Machine-learning estimates, not calculations

According to ML-r²SCAN+rVV10, Pm-3m MgAg (100) deposited on R-3m SrNiF6 (11-20) (remark: this method failed a lab check: work of separation) has a work of separation of 5.25 J m⁻².
At the ML-r²SCAN+rVV10 level, C2/m Ni3Sn4 (001) deposited on Fm-3m platinum (111) shows a work of separation of 3.37 J m⁻².
At the ML-r²SCAN+rVV10 level, Pm-3m scandium trialuminide (111) deposited on Pm-3m Ti3InN (100) shows a work of separation of 2.68 J m⁻².
According to ML-r²SCAN+rVV10, B-terminated ditantalum boride (001) covered by aluminum (111) (remark: this method has passed no lab check, and failed one on pairs that react) has a work of separation of 3.13 J m⁻².